Machine-learning estimates, not calculations

- polar orthorhombic HfO2, complex of a Sn atom occupying a Hf site and Ta at a Hf site: ML-predicted HSE06 charge-conserving binding energy for Sn_Hf(-2) + Ta_Hf(-2) → Sn_Hf–Ta_Hf(-4) -0.18 eV